# Values estimated by a neural network for materials that may not exist

Sc2BaSi3O10 in P21/m
functional: ML-HSE06 hybrid DFT
high-frequency relative permittivity: 3.09

Ti2Pr2SiC in Immm
functional: ML-r2SCAN meta-GGA
remark: 4f levels left out
estimated bandgap: 0.00 eV

AlScMgO4 in P21/m
functional: ML-r2SCAN+U
remark: without LO-TO splitting
top zone-centre optical mode: 771 cm-1

Mn5CoB2Rh4 in Cmcm
functional: ML-DFT (PBEsol)
bulk elastic modulus: 215 GPa